Machine-learning estimates, not calculations

Calculations on the monoclinic Ni5Ge3(100)/C15 HfMo2(111) interface with surrogate r2SCAN+rVV10 yield a work of separation of 4.79 J/m2.

Calculations on Fm-3m CoSi2(110) on Pnma NaMgF3(001) with surrogate r2SCAN+rVV10 (remark: this method failed a lab check: work of separation) yield a work of separation of 0.62 J/m2.

Calculations on the cubic NdB6(111)/cubic Ti2C(111) interface with surrogate r2SCAN+rVV10 yield a work of separation of 3.93 J/m2.

With surrogate r2SCAN+rVV10, we obtain for P4/mmm MnIr(101) on P312 SrGeTeO6(11-20) (remark: this method failed a lab check: work of separation) a work of separation of 2.5 J/m2.

Calculations on the fluorite CaF2(111)/orthorhombic MgGeN2(100) interface with surrogate r2SCAN+rVV10 yield a work of separation of 0.93 J/m2.

Calculations on Fm-3m MgSe(100) on R-3 BiI3(0001) with surrogate r2SCAN+rVV10 yield a work of separation of 0.24 J/m2.

With surrogate r2SCAN+rVV10, we obtain for the tetragonal Zr2Si(101)/monoclinic Ni3Sn4(100) interface a work of separation of 3.28 J/m2.

Calculations on Im-3m Ta(110) on P6/mmm LaZn5(0001) with surrogate r2SCAN+rVV10 yield a work of separation of 3.72 J/m2.